At the ML-r²SCAN+rVV10 with HSE06 band edges level, P4/nmm AcOCl(001) on top of F-43m InP(111)B, fit 2 shows a valence offset (film less substrate) of -2.52 eV.